Output of a DFT surrogate (not first-principles results):

With ML-r²SCAN+rVV10, we obtain for B1 Nb3 S6 Sb1 Tb5 [C2/m] a CIE 1976 lightness of 67.

Calculations on BaTb2O4 [C2/m] with ML-r²SCAN shifted to the HSE06 gap yield an Abbe number V_d of 41.